# A fitted model's guesses for real and hypothetical materials

Calculations on the interface between Mo₃Ga and Si (111), with Zn segregated at the interface with ML-r²SCAN yield an interface energy of 1.02 J/m².
With ML-r²SCAN, we obtain for the interface between Sm and GaAs (001) an interface energy of -3.64 J/m².